Surrogate-model predictions

Mo<sub>3</sub>B<sub>2</sub>(100) [P4/mbm]/Cr<sub>5</sub>B<sub>3</sub>(112) [I4/mcm] interface by estimated r²SCAN+rVV10 → work of separation 5.6 J/m²
BaPd(010) [Cmcm]/YNi<sub>2</sub>(100) [Fd-3m] interface by estimated r²SCAN+rVV10 → work of separation 1.6 J/m²
VB(001) [Cmcm]/CaZn<sub>2</sub>As<sub>2</sub>(10-11) [P-3m1] interface by estimated r²SCAN+rVV10 (remark: this method failed a lab check: work of separation) → work of separation 2 J/m²
TiC(100) [Fm-3m]/PbTe(100) [Fm-3m] interface by estimated r²SCAN+rVV10 (remark: this method failed a lab check: work of separation) → work of separation 0.7 J/m²
ZrN(100) [Fm-3m]/SrTiO<sub>3</sub>(110) [Pm-3m] interface by estimated r²SCAN+rVV10 (remark: this method failed a lab check: work of separation) → work of separation 1.8 J/m²
Pm-3m NdB6(111) on Ibam SiSe2(100) by estimated r²SCAN+rVV10 (remark: this method failed a lab check: work of separation) → work of separation 0.3 J/m²
PbSe(100) [Fm-3m]/Sc<sub>2</sub>Si<sub>2</sub>O<sub>7</sub>(110) [C2/m] interface by estimated r²SCAN+rVV10 → work of separation 0.4 J/m²
NbN(100) [Fm-3m]/ZnF<sub>2</sub>(100) [P4<sub>2</sub>/mnm] interface by estimated r²SCAN+rVV10 (remark: this method failed a lab check: work of separation) → work of separation 1.5 J/m²
Cu<sub>2</sub>O(110) [Pn-3m]/GeO<sub>2</sub>(100) [P4<sub>2</sub>/mnm] interface by estimated r²SCAN+rVV10 → work of separation 1 J/m²
HoS(100) [Fm-3m]/CuRhO<sub>2</sub>(01-12) [R-3m] interface by estimated r²SCAN+rVV10 (remark: this method failed a lab check: work of separation) → work of separation 2.4 J/m²
CuAl<sub>2</sub>(101) [I4/mcm]/Sc<sub>5</sub>Ge<sub>3</sub>(10-11) [P6<sub>3</sub>/mcm] interface by estimated r²SCAN+rVV10 → work of separation 2.6 J/m²
C2/m Al2O3(100) on I-4 Cu2ZnSnSe4(100) by estimated r²SCAN+rVV10 → work of separation 0.2 J/m²
ZrSi(001) [Cmcm]/MoN(11-20) [P6<sub>3</sub>mc] interface by estimated r²SCAN+rVV10 → work of separation 3.8 J/m²
TaC(100) [Fm-3m]/MgSb<sub>2</sub>O<sub>6</sub>(001) [P4<sub>2</sub>/mnm] interface by estimated r²SCAN+rVV10 (remark: this method failed a lab check: work of separation) → work of separation 2.8 J/m²
V<sub>2</sub>AlC(0001) [P6<sub>3</sub>/mmc]/SrZnO<sub>2</sub>(001) [Pnma] interface by estimated r²SCAN+rVV10 (remark: this method failed a lab check: work of separation) → work of separation 3.6 J/m²
Ta(110) on an Al-terminated 211 MAX-structured V<sub>2</sub>AlC(0001) substrate by estimated r²SCAN+rVV10 (remark: this method has passed no lab check, and failed one on pairs that react) → work of separation 4 J/m²